monoclinic MnSrP2O7 (010) (P2_1/c), from the bulk band edges by ML-r²SCAN+U => valence band maximum below the vacuum level 5.9 eV
non-crystalline SiAlYTiOxNy (Si:Al:Y:Ti = 60:24:11:5, O:N = 72:28) by ML-DFT-r2SCAN (remark: a learned potential made the glass) => formation energy per atom -2.5 eV/atom
P2_1/m ZrS3(001)/P2_12_12_1 ZnO2H2(001) heterostructure by ML-r²SCAN+rVV10 with HSE06 band edges => valence band offset of the film with respect to the substrate 0.7 eV
Fm-3m Cu(100)/P6_3/mmc BaAgP(11-20) contact by ML-r²SCAN+rVV10 with HSE06 band edges (remark: this method failed a lab check) => n-type SBH 0.3 eV
tetragonal Fe2YGe2 (I4/mmm), neutral Fe vacancy, iron-rich environment by ML-DFT-r2SCAN => E_f 1.1 eV
TaSbO5 (P42/mmc), at 300 K by ML-DFT-r2SCAN => isotopically pure κph 14 W m⁻¹ K⁻¹
LiMg4In2AgTe8 (Amm2) by ML-r²SCAN+rVV10 => hole effective mass mp* 0.9 m_0
non-crystalline NbHfLaOxNy (Nb:Hf:La = 60:26:14, O:N = 87:13) by ML-r²SCAN+rVV10 (remark: a learned potential made the glass) => formation energy per atom -3.0 eV/atom